Formula; Method; Predicted second layer's gap [eV]
junction between Al₀.₇₅Ga₀.₂₅As₀.₁₈₇₅Sb₀.₈₁₂₅ and In₀.₂₅Al₀.₇₅As on InP(001); ML-HSE06 + spin-orbit coupling; 1.77
In0.25Al0.3125Ga0.4375N/Al0.125Ga0.875N on GaN(10−10); ML-HSE06 + spin-orbit coupling; 3.43
junction between CdTe and AlAs₀.₀₆₂₅Sb₀.₉₃₇₅ on In₀.₅₆₂₅Al₀.₄₃₇₅As₀.₃₁₂₅Sb₀.₆₈₇₅(001); ML-HSE06 + spin-orbit coupling; 1.41
junction between InAs₀.₄₃₇₅P₀.₅₆₂₅ and AlAs₀.₁₂₅Sb₀.₈₇₅ on GaSb(001); ML-HSE06 + spin-orbit coupling; 1.49
junction between In₀.₁₂₅Al₀.₈₇₅Sb and In₀.₃₁₂₅Al₀.₄₃₇₅Ga₀.₂₅As on Al₀.₁₈₇₅Ga₀.₈₁₂₅As(001); ML-HSE06 + spin-orbit coupling; 1.54
junction between Si₀.₅₉₃₇₅Ge₀.₄₀₆₂₅ and Al₀.₆₂₅Ga₀.₃₇₅As on Si₀.₅₆₂₅Ge₀.₄₃₇₅(001); ML-HSE06 + spin-orbit coupling; 1.66
CdSe/MgSe0.8125Te0.1875 on ZnTe(001); ML-HSE06 + spin-orbit coupling; 3.05
AlSb/InAs0.8125P0.1875 on GaSb(110); ML-HSE06 + spin-orbit coupling; 0.363
junction between Si₀.₉₃₇₅Ge₀.₀₆₂₅ and Si₀.₇₈₁₂₅Ge₀.₂₁₈₇₅ on Si(001); ML-HSE06 + spin-orbit coupling; 0.96
In0.875Ga0.125As/GaP on Ge(110); ML-HSE06 + spin-orbit coupling; 1.72
junction between Al₀.₈₁₂₅Ga₀.₁₈₇₅As and Zn₀.₀₆₂₅Cd₀.₃₇₅Mg₀.₅₆₂₅S on GaAs(001); ML-HSE06 + spin-orbit coupling; 3.29
junction between Zn₀.₃₇₅Cd₀.₆₂₅Se and AlAs₀.₆₈₇₅P₀.₃₁₂₅ on GaAs(001); ML-HSE06 + spin-orbit coupling; 1.95
junction between In₀.₈₁₂₅Al₀.₁₈₇₅As₀.₃₇₅P₀.₆₂₅ and Al₀.₅Ga₀.₅As₀.₅Sb₀.₅ on CdS₀.₉₃₇₅Te₀.₀₆₂₅(110); ML-HSE06 + spin-orbit coupling; 1.37
junction between GaAs₀.₂₅Sb₀.₇₅ and In₀.₈₇₅Ga₀.₁₂₅As₀.₅₆₂₅P₀.₄₃₇₅ on InP(110); ML-HSE06 + spin-orbit coupling; 0.82
junction between InAs₀.₁₈₇₅P₀.₈₁₂₅ and In₀.₃₇₅Al₀.₆₂₅As on In₀.₄₈₂Al₀.₅₁₈As(110); ML-HSE06 + spin-orbit coupling; 1.60
junction between Si₀.₈₁₂₅Ge₀.₁₈₇₅ and GaAs on Si₀.₇₅Ge₀.₂₅(001); ML-HSE06 + spin-orbit coupling; 1.18
junction between In₀.₁₈₇₅Al₀.₈₁₂₅P and GaAs on AlAs(001); ML-HSE06 + spin-orbit coupling; 1.27
GaAs0.9375P0.0625/In0.375Ga0.625As0.0625P0.9375 on GaAs(001); ML-HSE06 + spin-orbit coupling; 1.89
junction between Al₀.₃₁₂₅Ga₀.₆₈₇₅P₀.₇₅Sb₀.₂₅ and In₀.₁₈₇₅Al₀.₀₆₂₅Ga₀.₇₅As₀.₆₂₅P₀.₃₇₅ on In₀.₃₇₅Ga₀.₆₂₅As(001); ML-HSE06 + spin-orbit coupling; 1.15
junction between Si₀.₃₇₅Ge₀.₆₂₅ and Si₀.₄₀₆₂₅Ge₀.₅₉₃₇₅ on Si₀.₅Ge₀.₅(001); ML-HSE06 + spin-orbit coupling; 0.95
In0.3125Al0.6875As0.75P0.25/In0.125Al0.875As0.25P0.75 on GaAs(001); ML-HSE06 + spin-orbit coupling; 1.95
junction between Hg₀.₃₁₂₅Mg₀.₆₈₇₅Te and CdSe₀.₅₆₂₅Te₀.₄₃₇₅ on CdTe(001); ML-HSE06 + spin-orbit coupling; 1.01
Si0.34375Ge0.65625/Ge0.96875Sn0.03125 on Si(001); ML-HSE06 + spin-orbit coupling; 0.371
junction between In₀.₅₆₂₅Al₀.₂₅Ga₀.₁₈₇₅As₀.₂₅P₀.₇₅ and InAs₀.₉₃₇₅Sb₀.₀₆₂₅ on InAs(001); ML-HSE06 + spin-orbit coupling; 0.203